Neither calculated nor measured, every value below is a machine-learned model's estimate of what the named method would find. Some random noise has been added.

Q: What is the surrogate DFT-r2SCAN solute segregation energy (energy with the dopant at its preferred interface site less that with it in the semiconductor) for V (bcc) on SiGe(001) with interstitial Fe at the interface (remark: an idealized interface)? A: about -2.67 eV.
Checked the surrogate DFT-HSE06 complex binding energy for neutral defects (positive if bound) for the N-Hf pair (N_i–Hf_i) in rock-salt magnesium oxide and got 7.7 eV.
The surrogate DFT-r2SCAN prediction for the best-site segregation energy of a single N atom replacing Si located at the SiGe(110)/TaB₂ (AlB2 type) boundary (remark: an idealized interface) is -2.3 eV.
With surrogate DFT-HSE06, the binding energy of the complex (neutral pair from neutral constituents, positive if bound) for the Ta_In-H_P associate in zincblende indium phosphide (F-43m, cubic) is about 1.1 eV.
The surrogate DFT-HSE06 value of the binding energy (positive if they attract) (between neutral defects) for H on O's site next to Ni on N's site in Si2N2O (Cmc21) is about 0.8 eV.
The segregation energy for interstitial Co in the interfacial region of Mo₃Si (A15)/Ge(001) (remark: an idealized interface), according to surrogate DFT-r2SCAN, is about -2.67 eV.
Within the surrogate r2SCAN+rVV10 approximation, the work of separation (relaxed, with the impurity staying on whichever surface gives the lower energy) for AgMg(110) in contact with W₂B(101) across an interface containing 12.3 B atoms per square nanometre (remark: this method has passed no lab check, and failed one on pairs that react) takes the value 2.4 J/m².
Question: For B in an interstitial position complexed with Ti replacing Ce in ceria (CeO2), what is the E_b for neutral defects (isolated defects minus complex) in surrogate DFT-HSE06? Answer: 3.04 eV.
Surrogate DFT-r2SCAN puts the bulk-to-interface segregation energy for an extra Nb atom between lattice sites at the junction of CoSi₂ and Ge(111) (remark: an idealized interface) at -3.0 eV.
The surrogate DFT-r2SCAN functional places the best-site segregation energy for the Y₅Sn₃/Si(001) heterointerface hosting a substitutional Ge atom (remark: an idealized interface) at -0.1 eV.
Property: interfacial segregation energy (energy at the preferred interface site, taking the semiconductor interior as zero); system: interstitial F at the junction of a-Zn₀.₇Zr₀.₃O₁.₃ and Si(001) (remark: an idealized interface; a learned potential made the glass); surrogate DFT-r2SCAN value: about -1.5 eV.
In surrogate DFT-HSE06, the pair binding energy (neutral pair from neutral constituents, > 0 is attractive) associated with a complex of an interstitial cobalt atom and an interstitial hydrogen atom (Co_i–H_i) in zinc-blende SiGe (an ordered alloy) is 1.55 eV.
For a system consisting of Te on Ge's site next to interstitial F in diamond-cubic Ge (Fd-3m), the surrogate DFT-HSE06 binding energy of the complex for neutral defects (positive means attraction) is 1.7 eV.
The table lists the surrogate DFT-HSE06 full dissociation energy (cost of separating the cluster into a vacancy and individual dopants, all neutral) for a single SiTeV defect in diamond-cubic germanium as 2.3 eV.
The surrogate r2SCAN+rVV10 prediction for the interfacial work of separation (both surfaces relaxed, impurity retained by the one that binds it more strongly) of the interface between Mo(110) and baddeleyite-structured HfO₂(111) containing Cr at 1/4 monolayer coverage (remark: this method failed a lab check: a work of adhesion's change between two substrates) is about 1.4 J/m².
According to surrogate DFT-r2SCAN, the segregation energy (minimum dopant energy over interface sites minus its energy within the semiconductor) for the Pt_i defect at the Ge(001) face beneath a layer of a-PrYO₃ (remark: an idealized interface; a learned potential made the glass) equals -1.7 eV.
